Machine-learning estimates, not calculations

Task: estimate the ML-predicted HSE06 result for arsenic on the indium site next to tin on the gallium site (As$_{\mathrm{In}}$–Sn$_{\mathrm{Ga}}$) in IGZO (InGaZnO$_{4}$) (P2/m, #10) (an ordered alloy).
Answer: pair binding energy (positive = bound) for As$_{\mathrm{In}}$[0] + Sn$_{\mathrm{Ga}}$[+] ⇌ (As$_{\mathrm{In}}$–Sn$_{\mathrm{Ga}}$)[+] 0.12 eV

Q: What does ML-predicted HSE06 give for lanthanum on the aluminum site next to niobium on the aluminum site (La$_{\mathrm{Al}}$–Nb$_{\mathrm{Al}}$) in α-alumina (R$\bar{3}$c, #167)?
A: The pair binding energy (positive = bound) for La$_{\mathrm{Al}}$[0] + Nb$_{\mathrm{Al}}$[+] ⇌ (La$_{\mathrm{Al}}$–Nb$_{\mathrm{Al}}$)[+] is 0.31 eV.

Q: What does estimated HSE06 give for carbon on the hafnium site next to a vacancy on the oxygen sublattice (C$_{\mathrm{Hf}}$–V$_{\mathrm{O}}$) in zircon-type hafnium silicate?
A: The pair binding energy (positive = bound) for C$_{\mathrm{Hf}}$[0] + V$_{\mathrm{O}}$[2+] ⇌ (C$_{\mathrm{Hf}}$–V$_{\mathrm{O}}$)[2+] is 1.91 eV.

Task: estimate the ML-estimated HSE06 result for magnesium on the silicon site next to tin on the carbon site (Mg$_{\mathrm{Si}}$–Sn$_{\mathrm{C}}$) in 4H-silicon carbide (remark: shallow levels aren't counted).
Answer: transition level ε(−/0) measured down from the CBM 1.36 eV

Task: estimate the surrogate HSE06 result for strontium on the hafnium site next to lithium at an interstitial site (Sr$_{\mathrm{Hf}}$–Li$_{\mathrm{i}}$) in ordered Hf$_{0.5}$Zr$_{0.5}$O$_{2}$ (Pc, #7) (an ordered alloy).
Answer: pair binding energy (positive = bound) for Sr$_{\mathrm{Hf}}$[+] + Li$_{\mathrm{i}}$[+] ⇌ (Sr$_{\mathrm{Hf}}$–Li$_{\mathrm{i}}$)[2+] 0.15 eV

Q: What does ML-estimated HSE06 give for hafnium on the gallium site next to a nitrogen interstitial (Hf$_{\mathrm{Ga}}$–N$_{\mathrm{i}}$) in wurtzite gallium nitride (P6$_{3}$mc, #186)?
A: The pair binding energy (positive = bound) for neutral pair from neutral constituents is 2.07 eV.

Q: What does estimated r²SCAN give for Hf migration by the interstitial mechanism in WSe2 (P63/mmc) (bulk 2H, charge +2)?
A: The migration barrier is 1.75 eV.

Task: estimate the surrogate HSE06 result for substitutional sulfur next to oxygen at an interstitial site (S$_{\mathrm{Ge}}$–O$_{\mathrm{i}}$) in germanium-I (remark: shallow levels aren't counted).
Answer: transition level ε(+/2+) measured from the VBM 0.28 eV

Task: estimate the ML-predicted HSE06 result for substitutional palladium next to substitutional silicon (Pd$_{\mathrm{C}}$–Si$_{\mathrm{C}}$) in carbon (C) (Fd$\bar{3}$m, #227).
Answer: pair binding energy (positive = bound) for E$_{F}$ at midgap -0.29 eV

Task: estimate the ML-predicted r²SCAN result for Ti migration by the interstitial mechanism in CdTe (F-43m) (zinc-blende, charge +1).
Answer: migration barrier 1 eV

Q: What does ML-estimated HSE06 give for substitutional selenium next to sodium at an interstitial site (Se$_{\mathrm{Si}}$–Na$_{\mathrm{i}}$) in silicon-I?
A: The pair binding energy (positive = bound) for neutral pair from neutral constituents is 0.57 eV.

Q: What does ML-HSE06 give for antisite oxygen on the zirconium sublattice next to rhenium on the zirconium site (O$_{\mathrm{Zr}}$–Re$_{\mathrm{Zr}}$) in monoclinic zirconia?
A: The pair binding energy (positive = bound) for Fermi level at the host's own trapped hole's level is -0.73 eV.

Q: What does ML-HSE06 give for S on O's site next to a vacancy of O in bixbyite In2O3 (Ia-3) (remark: shallow levels aren't counted)?
A: The transition level ε(4+/8+) measured from the VBM is 0.23 eV.

Q: What does ML-estimated r²SCAN give for antimony diffusing interstitially in fluorite-type calcium fluoride (Fm$\bar{3}$m, #225) (q=+3)?
A: The migration barrier is 2.1 eV.

Task: estimate the ML-predicted HSE06 result for Hf on Zn's site next to interstitial Na in zinc-blende ZnSe (F-43m).
Answer: pair binding energy (positive = bound) for Hf$_{\mathrm{Zn}}$[2+] + Na$_{\mathrm{i}}$[+] ⇌ (Hf$_{\mathrm{Zn}}$–Na$_{\mathrm{i}}$)[3+] -0.71 eV

Task: estimate the ML-HSE06 result for tin on the germanium site next to nitrogen at an interstitial site (Sn$_{\mathrm{Ge}}$–N$_{\mathrm{i}}$) in zinc-blende Si$_{0.5}$Ge$_{0.5}$ (an ordered alloy).
Answer: pair binding energy (positive = bound) for neutral pair from neutral constituents 0.17 eV